Estimates, from a fitted model

ML-estimated bulk modulus [gigapascals]:
Cu₀.₀₅Au₀.₉₅S = 38
Ho1 O4 Sb1 = 170
Ca1 Cd4 = 46
C1 Ir3 = 350
Al2 Ca2 Ge1 Si2 Sr1 = 54
CaZnSbF = 55
indium selenide chloride = 24
Ga7 Tb3 W1 = 90